Estimates, from a fitted model

# ML-estimated polycrystalline bulk modulus [GPa]; ML-estimated Debye temperature [K]; ML-estimated linear thermal expansion coefficient [ppm/K]
Rb$_2$Sb$_9$Ti$_6$ 40.2 204 18.0
TiGeO$_4$ 215 675 6.9
Hf-Ir-Sc compound Hf$_{0.8}$Ir$_3$Sc$_{0.2}$ 290 341 6.6
barium phosphide (Ba$_3$P$_2$) 34.4 193 15.9
strontium cobalt carbide (SrCoC) 79 317 10.3
potassium zinc chloride (K$_3$Zn$_2$Cl$_7$) 18.3 208 30.8
SrBaGeO$_4$ 81 360 13.0
molybdenum lanthanum sulfide (Mo$_{0.9}$La$_{0.1}$S$_2$) 65 326 9.0
cobalt silver antimonide (CoAgSb$_2$) 83 239 14.3
calcium strontium iron antimonide (Ca$_{0.03}$Sr$_{0.97}$Fe$_4$Sb$_{12}$) 88 290 13.9
Eu$_{0.995}$Mn$_{0.005}$HO$_2$ (No. 62) 91 352 11.1
cesium magnesium cadmium chloride (Cs$_2$MgCd$_2$Cl$_8$) 21.8 179 25.2
SrZr$_3$SiO$_9$ 151 511 5.9
cadmium copper sulfide (Cd$_2$CuS$_3$) 67 237 7.6
Sm1.66Bi0.34Ir2O7 193 372 7.3
manganese silver oxide (Mn$_3$AgO) 104 344 13.5
Ge11S8Se3 38.3 253 13.8
Mn$_3$InSbRuO$_9$ 177 459 8.1
KN(SiO3)2 40.7 411 18.5
lead cadmium telluride (Pb$_{0.84}$Cd$_{0.16}$Te) 40.5 165 20.8
lithium gallium oxide (Li$_3$GaO$_3$) 87 628 15.8
cerium neodymium sulfide (CeNd$_3$S$_6$) 79 290 12.7
zinc manganese selenide (Zn$_{0.94}$Mn$_{0.06}$Se) 64 264 7.6
K3AlH6 22.1 378 24.8
H$_{0.1}$Tl$_{1.9}$Pt 79 141 18.7
DyRh₂C₂ 187 364 9.1
As$_2$B$_{13}$ 157 1009 5.3
manganese lead oxide (Mn$_6$Pb$_2$O) (No. 164) 73 245 20.6
magnesium iron oxide (Mg$_{0.3}$Fe$_{2.7}$O$_4$) 183 557 9.6
terbium silver aluminum germanide (Tb$_3$AgAl$_3$Ge$_2$) (No. 189) 81 321 13.3
V-Nb compound V$_{0.02}$Nb$_{0.98}$ 172 270 7.5
Ge$_5$Te$_4$S 37.0 211 15.1